# A fitted model's guesses for known or invented materials

## C9H21CuIN3 (P-1), (-111) facet
ML-r2SCAN+rVV10 results
ionization potential: 4.11 eV

## Sr3(TlO3)P (P6_3/mmc), (10-10) facet
ML-r²SCAN results
ionization potential: 3.24 eV

## Cs2LiAgF6 (P-3m1), (20-21) facet
ML-r²SCAN results
ionization potential: 6.81 eV

## TiSiO4 (Cmcm), (112) facet
ML-r²SCAN results
ionization potential: 7.79 eV

## Cu2Hg5Ge2Te5S4 (Pc), (010) facet
ML-r²SCAN results
ionization potential: 5.16 eV

## YN (P-1), (101) facet
ML-r²SCAN results
ionization potential: 3.16 eV

## Ti3Ge7O20 (Cmmm), (010) surface
ML-r2SCAN+rVV10 results
ionization potential: 7.98 eV

## Na2NbI6 (R-3), (0001) facet
ML-r2SCAN+rVV10 results
ionization potential: 5.80 eV

## Tl4RaSe7 (Pc), (010) surface
ML-r2SCAN+rVV10 results
ionization potential: 4.66 eV

## Cu2ZnGeS4 (C2/m), (10-1) facet
ML-r2SCAN+rVV10 results
ionization potential: 5.30 eV

## LiMnO2 (C2/m), (10-1) facet
ML-r²SCAN results
ionization potential: 4.70 eV

## Se12N2F10 (R3m), (01-18) facet
ML-r2SCAN+rVV10 results
ionization potential: 6.34 eV